Estimates for ideal, clean interfaces

film of CsGeI₃(112̄0) (R3m) on RbN₃(112) (I4/mcm) | ML-predicted r2SCAN+rVV10 | work of separation W_sep 0.19 J/m^2
film of Au(100) (Fm3̄m) on NaF(100) (Fm3̄m) | ML-predicted r2SCAN+rVV10 (remark: this method failed a lab check: work of separation) | work of separation W_sep 0.42 J/m^2